Approximate values from a learned model (not simulated directly):

Q: What does ML-r2SCAN+rVV10 give for BaGe(PO4)2 [P-3]?
A: The formation energy is -2.61 eV per atom.

Q: What does ML-DFT-r2SCAN give for TaAgO₃ [#160]?
A: The formation energy is -2.23 eV per atom.